# Output of a DFT surrogate (not first-principles results)

We ran ML-r²SCAN+rVV10 on the (100) surface of YCrSe3 in Pnma and found that its γ_surf is 0.85 J m⁻².